Neural-network predictions for real and hypothetical materials (not calculations)

Calculations on Ag3In4MgZr4 [Amm2, no. 38] with ML-r2SCAN+rVV10 yield an elastic shear modulus of 47.0 GPa.
Calculations on the Sc3CoC4/AlSb(001) contact with ML-DFT-r2SCAN yield an interfacial energy γ of 0.28 J m⁻².